Approximate values: calculated results with some random noise added.

According to approximate r2SCAN with HSE06 band edges, the electron barrier for α-FeSi2 on Ga2AsSb(110) (remark: this method failed a lab check: a barrier's change between two contacts on one III–V crystal; this method failed a lab check: a barrier's change between two nitrides or other such compounds on Si or Ge) equals about 0.10 eV.
The approximate r2SCAN with HSE06 band edges result for the electron barrier of a film of Mo₃Ga on InGaP₂ (001) (remark: this method failed its lab check) is 0.79 eV.
We consider YPd3 on 3C-SiC(001) (remark: this method failed its lab check), for which the approximate r2SCAN with HSE06 band edges electron barrier is 0.92 eV.
Approximate r2SCAN+rVV10 with HSE06 band edges | a tetragonal Y₂BiO₂ (103)/orthorhombic Pb₃O₄ (100) Schottky contact (remark: this method failed a lab check: a barrier's change between two metals on one substrate) | electron barrier | 0.2 eV
For a film of Cu on H-terminated diamond (110) (remark: this method failed its lab check), approximate r2SCAN with HSE06 band edges gives the electron barrier as about 5.03 eV.
Entry for a tetragonal Cr₅B₃ (001)/cubic ZnS (100) Schottky contact (remark: this method failed a lab check: a barrier's change between two metals on one substrate): approximate r2SCAN+rVV10 with HSE06 band edges electron barrier = about 0.83 eV.
The entry for 4H-SiC covered by amorphous Zr₀.₇Sc₀.₃O₁.₈₅ (remark: a learned potential made the glass; this method failed a lab check: barrier for electrons) records the approximate r2SCAN with hybrid band edges electron barrier as about 0.4 eV.
For a film of Ag on Ge (110), the approximate r2SCAN with HSE06 band edges electron barrier is 0.6 eV.
In this work, the electron barrier for a film of Mg on SiGe (110) at the approximate r2SCAN with HSE06 band edges level is 0.15 eV.
For the electron barrier of a film of Ti₂AlC on c-BN (110) (remark: this method failed its lab check), approximate r2SCAN with HSE06 band edges yields 2.93 eV.
The approximate r2SCAN with HSE06 band edges electron barrier for a film of ZrNi on AlGaN₂ (0001) (remark: this method failed its lab check) is about 1.7 eV.
Approximate r2SCAN with HSE06 band edges puts the electron barrier for Nb on GaP(001) (remark: this method failed a lab check: a barrier's change between two contacts on one III–V crystal; this method failed a lab check: a barrier's change between two nitrides or other such compounds on Si or Ge) at about 1.20 eV.
